{"compound": "CuPt₉CsGeAs₂", "space_group": "Pmma, orthorhombic", "method": "ML-r2SCAN", "modulus of elasticity in shear [GPa]": 38.9}
{"compound": "BiSn₂Ti₈", "space_group": "C2/m, monoclinic", "method": "ML-r2SCAN", "modulus of elasticity in shear [GPa]": 51}